Formula & Method & Remark & Formation energy E$_{f}$ [eV per atom] \\
\hline
amorphous Hf42Ta36Ba22 oxide & ML-r2SCAN+rVV10 & a learned potential made the glass & -3.43 \\
a-Si$_{0.26}$S$_{0.74}$ & ML-r2SCAN+rVV10 & a learned potential made the glass & -0.50 \\
a-Ge$_{0.3}$Si$_{0.15}$Te$_{0.31}$Se$_{0.24}$ & ML-r2SCAN+rVV10 & a learned potential made the glass & -0.07 \\
amorphous silicon magnesium lanthanum oxynitride (Mg/(Si+Mg+La) = 0.39, La/(Si+Mg+La) = 0.08, N/(N+O) = 0.51) & ML-r2SCAN+rVV10 & a learned potential made the glass & -2.08 \\
amorphous Si67Ti22Co11 oxide & ML-r2SCAN+rVV10 & a learned potential made the glass & -2.94 \\
a-Ge$_{0.11}$As$_{0.13}$Se$_{0.76}$ & ML-r2SCAN+rVV10 & a learned potential made the glass & -0.05 \\
a-Ti$_{0.13}$Te$_{0.87}$ & ML-r2SCAN+rVV10 & a learned potential made the glass & -0.07 \\
amorphous tungsten aluminum scandium oxynitride (Al/(W+Al+Sc) = 0.07, Sc/(W+Al+Sc) = 0.05, N/(N+O) = 0.16) & ML-r2SCAN+rVV10 & a learned potential made the glass & -2.15 \\
amorphous Zr51H49 at 2.215 g/cm³ & ML-r2SCAN+rVV10 & a learned potential made the glass & -0.34 \\
amorphous Sb3Ge4Te93 & ML-r2SCAN+rVV10 & a learned potential made the glass & 0.12 \\
a-Zn$_{0.53}$Ga$_{0.25}$In$_{0.22}$O$_{1.24}$ & ML-r2SCAN+rVV10 & a learned potential made the glass & -1.72 \\
amorphous Al73La19Si8 oxynitride with 46% N & ML-r2SCAN+rVV10 & a learned potential made the glass & -2.39 \\